Formula, Symmetry, Case, Method, Filled surface states above valence top [eV]
Ca3CrN4(001), C2/c, -, ML-r²SCAN, 0.181
Ca2Bi2S7, Imma, (110) surface, ML-r²SCAN, 0.247
MgO5Pb2(210), P213, -, ML-r²SCAN, 0.452
B2CdO6Sr2(110), Ama2, -, ML-r²SCAN, 0.226
BHg6NO10(011), Pmmn, -, ML-r2SCAN+rVV10, 0.235
BaSnO3, Imma, (121) surface, ML-r²SCAN, 0.319
NiO5Ti2(001), Cmc21, -, ML-r²SCAN, 0.237
BaO4Zn3(201), Cmmm, -, ML-r²SCAN, 0.167
Gd8O11(111), P1, -, ML-r2SCAN+U, 0.195
LaOSbZn(102), P4/nmm, -, ML-r²SCAN, 0.264
BaWN2O7, P21/c, (011) surface, ML-r2SCAN+U, 0.288
BaO7SrV2(101), P21, -, ML-r²SCAN, 0.63
Mg2O6VW(-111), P1, -, ML-r2SCAN+U, 0.231
CaO8TiV2(0001), P-3m1, -, ML-r²SCAN, 0.172
C6H4Cl2N2NiO(111), P2/c, -, ML-r²SCAN, 0.291
SeZn(10-11), P6422, -, ML-r2SCAN+rVV10, 0.230
Ho3ScO6, Ia-3, (110) surface, ML-r²SCAN, 0.335
K2ZnF4, Pnma, (001) surface, ML-r²SCAN, 0.192
RhOF, Pnma, (100) surface, ML-r²SCAN, 0.193
F5TiZn(101), P4/n, -, ML-r2SCAN+U, 0.443
BaCe2S5Zn(112), I4/mcm, -, ML-r²SCAN, 0.173
In2ZnMnO6, P21/c, (010) surface, ML-r2SCAN+U, 0.368
S2Si(321), Pm-3n, -, ML-r2SCAN+rVV10, 0.547
CH6N2, P21/c, (101) surface, ML-r2SCAN+rVV10, 0.257
NdS6Y3(100), P21/m, -, ML-r²SCAN, 0.210
CaO6SSr2(10-1), P21/c, -, ML-r²SCAN, 0.475
O3S3Sb4(010), Pmc21, -, ML-r2SCAN+rVV10, 0.150
CaScBO4, Pnma, (001) surface, ML-r²SCAN, 0.383
PS(100), Pbcn, -, ML-r²SCAN, 0.145
AlP2SbSe8(001), P21/m, -, ML-r2SCAN+U, 0.153
monoclinic double perovskite InNbO6Sr2(010), -, -, ML-r²SCAN, 0.79
As3Ba2Ta(001), C2/c, -, ML-r²SCAN, 0.169